Task: estimate the ML-HSE06 result for the point defect Nb_B in K₃BS₃ (space group No. 14) (remark: further charges may be stable).
Answer: (+/0) charge transition level above the VBM 1.5 eV

Q: What does ML-r2SCAN give for amorphous Si57Al25Lu13Zr5 oxynitride with 50% N (remark: a learned potential made the glass)?
A: The low-frequency dielectric constant is 10.